Estimates for ideal, clean interfaces

Task: estimate the ML-r2SCAN+rVV10 result for Pd<sub>3</sub>S(111) (Cmcm)/Y<sub>2</sub>BiO<sub>2</sub>(103) (I4/mmm).
Answer: interface separation energy 2.02 J m-2

Q: What does ML-r2SCAN+rVV10 give for SrAl<sub>4</sub>O<sub>7</sub>(100) (C2/c)/GeO<sub>2</sub>(100) (P4<sub>2</sub>/mnm)?
A: The interface separation energy is 0.47 J m-2.